Surrogate-model predictions

ML-predicted r²SCAN+rVV10 gives the germanium (110)/NaInS2 (10-14) interface an ideal work of separation (W_sep) of 0.61 J m⁻².

ML-predicted r²SCAN+rVV10 gives Fe(110) on CaF2(111) (fluorite structure) (remark: this method failed a lab check: a work of adhesion's change between two substrates) a separation work of 0.65 J m⁻².

ML-predicted r²SCAN+rVV10 predicts that the gallium (111)/iridium trifluoride (10-14) interface (remark: this method failed a lab check: work of separation) has an ideal work of separation (W_sep) of 2.9 J m⁻².

ML-predicted r²SCAN+rVV10 gives Fm-3m PbSe(100) on I-42d CuInTe2(110) an ideal work of separation (W_sep) of 0.43 J m⁻².